Formula; Space group; Case; Functional; Result
Rh; Fm-3m, no. 225; dilute Ba solute; ML-r2SCAN; heat of solution with respect to the pure elemental solute 4.1 eV
CaSnP; P4/nmm; (110) surface; ML-r²SCAN+rVV10; vacuum work function 3.9 eV